Machine-learning estimates, not calculations

Formula & Space group & Case & Method & Result \\
\hline
ordered Hf0.5Zr0.5O2 & Pc & Be–Br defect pair (Be(i)–Br(O)), an ordered alloy & ML-predicted HSE06 hybrid DFT & complex binding energy (energy released on pairing) for (Br(O)-Be(i))′′′ formed from Br(O)′ + Be(i)′′ 0.7 eV \\
InGaZnO4 & P2/m & vacancy–P defect pair (V(Zn)–P(Zn)), an ordered alloy & surrogate HSE06 hybrid DFT & complex binding energy (energy released on pairing) for (P(Zn)-V(Zn))^•• formed from P(Zn)^••• + V(Zn)′ 1.85 eV \\
cubic In2O3 & - & Zn–Be defect pair (Zn(In)–Be(In)) & surrogate HSE06 hybrid DFT & complex binding energy (energy released on pairing) for neutral pair from neutral constituents 1.09 eV \\
o-HfO2 & Pca2_1 & N–Li defect pair (N(i)–Li(Hf)) & ML-predicted HSE06 hybrid DFT & complex binding energy (energy released on pairing) for neutral pair from neutral constituents 4.73 eV \\
2H-WS2 & - & F–Cd defect pair (F(S)–Cd(W)) & estimated HSE06 hybrid DFT & complex binding energy (energy released on pairing) for (Cd(W)-F(S))^× formed from Cd(W)′ + F(S)^• 1.71 eV \\
rutile SnO2 & - & O–Co defect pair (O(i)–Co(i)) & ML-predicted HSE06 hybrid DFT & complex binding energy (energy released on pairing) for Fermi level in the middle of the gap 0.5 eV \\
α-Al2O3 & R-3c & vacancy of Al next to interstitial Co & surrogate HSE06 hybrid DFT & complex binding energy (energy released on pairing) for Fermi level at the valence band maximum 0.67 eV \\
Si & - & O–O defect pair (O(i)–O(Si)) & surrogate HSE06 hybrid DFT & complex binding energy (energy released on pairing) for neutral pair from neutral constituents 1.31 eV \\
h-BN & P63/mmc & B on N's site next to Se on N's site & estimated HSE06 hybrid DFT & complex binding energy (energy released on pairing) for Fermi level at the valence band maximum -0.09 eV \\
MgO & Fm-3m & Sc on Mg's site next to Y on Mg's site & estimated HSE06 hybrid DFT & complex binding energy (energy released on pairing) for (Sc(Mg)-Y(Mg))^• formed from Sc(Mg)^× + Y(Mg)^• 0.18 eV \\
wurtzite AlN & P63mc & Ti on Al's site next to interstitial Fe & surrogate HSE06 hybrid DFT & complex binding energy (energy released on pairing) for (Ti(Al)-Fe(i))^• formed from Ti(Al)^• + Fe(i)^× 0.58 eV \\
sinoite (Si2N2O) & - & Mo–Ca defect pair (Mo(Si)–Ca(Si)) & surrogate HSE06 hybrid DFT & complex binding energy (energy released on pairing) for (Ca(Si)-Mo(Si))^• formed from Ca(Si)^× + Mo(Si)^• 1.82 eV \\
monoclinic Ga2O3 & - & Co–Mg defect pair (Co(i)–Mg(Ga)) & estimated HSE06 hybrid DFT & complex binding energy (energy released on pairing) for (Mg(Ga)-Co(i))^•• formed from Mg(Ga)^× + Co(i)^•• 0.64 eV \\
rutile GeO2 & - & Si–In defect pair (Si(O)–In(Ge)) & ML-estimated HSE06 hybrid DFT & complex binding energy (energy released on pairing) for (In(Ge)-Si(O))^••••• formed from In(Ge)′ + Si(O)^•••••• 2.96 eV \\
rhombohedral LaAlO3 & R-3c & Y–Sn defect pair (Y(La)–Sn(La)) & ML-HSE06 hybrid DFT & complex binding energy (energy released on pairing) for neutral pair from neutral constituents 0 eV \\
GaAs & - & F–Ca defect pair (F(i)–Ca(Ga)) & surrogate HSE06 hybrid DFT & complex binding energy (energy released on pairing) for (Ca(Ga)-F(i))^× formed from Ca(Ga)′ + F(i)^• 0.72 eV \\